Machine-learning estimates, not calculations

| compound | symmetry | case | method | remark | result |
|---|---|---|---|---|---|
| α-GaN | - | nearest-neighbor pair of a gallium atom at an interstitial site and a C_i interstitial | estimated HSE06 | - | energy gain upon C_i(0) + Ga_i(+2) → C_i–Ga_i(+2) 2.33 eV |
| monoclinic ZrO2 | P21/c | Li_Zr-F_i complex | surrogate HSE06 | shallow levels aren't counted | -2/-4 ionization level above the VBM 2.44 eV |
| 4H-SiC | - | complex of a Li interstitial and an O atom at an interstitial site | surrogate HSE06 | shallow levels aren't counted | (+1/-1) level measured from the valence band maximum 2.14 eV |
| corundum (Al2O3) | - | Sr substituting for Al paired with a Ti atom occupying an Al site | ML-HSE06 | - | energy lowering upon pairing, Sr_Al(-1) + Ti_Al(0) → Sr_Al–Ti_Al(-1) 0.17 eV |
| diamond cubic Si | Fd-3m | tin replacing a silicon atom paired with a beryllium atom at an interstitial site | ML-estimated HSE06 | shallow levels aren't counted | +2/0 level, VBM-referenced 0.47 eV |
| m-HfO2 | - | nearest-neighbour pair of the Si-on-Hf substitution and substitutional Na on the Hf site | estimated HSE06 | - | binding energy (positive if they attract) (between neutral defects) 1.48 eV |
| HfZrO4 | Pc | complex of Be on the Zr site and La in place of one Zr atom, an ordered alloy | ML-predicted HSE06 | - | fixed-charge binding energy (q = -1) 1.43 eV |
| InGaZnO4 | P2/m | substitutional Al on the Zn site immediately neighbouring P substituting for Ga, an ordered alloy | ML-estimated HSE06 | - | energy gain upon Al_Zn(+1) + P_Ga(+2) → Al_Zn–P_Ga(+3) -0.55 eV |
| hexagonal La2O3 | - | B on La's site next to Sc on La's site | ML-predicted HSE06 | - | complex binding energy for total charge -2 0.3 eV |
| zinc-blende SiGe | F-43m | first-neighbour pair formed by interstitial Mn and P occupying one Ge site, an ordered alloy | ML-predicted HSE06 | - | binding energy with pair and constituents neutral 0.42 eV |
| wurtzite AlN | - | Hf on the Al sublattice with one O atom in an interstitial position as its nearest neighbour | surrogate HSE06 | - | E_B (neutral) 2.68 eV |
| C | Fd-3m | interstitial F atom directly beside one N atom in place of a host C atom | surrogate HSE06 | shallow levels aren't counted | charge transition level (0/-1) below the conduction band minimum 0.68 eV |